Sn4Pt2Re (R-3m, No. 166) / ML-r2SCAN / absorptance averaged over the solar spectrum in the opaque limit: 42.7 %
GaRhNiTa (Pmmm, No. 47) / ML-r2SCAN / absorptance averaged over the solar spectrum in the opaque limit: 42.3 %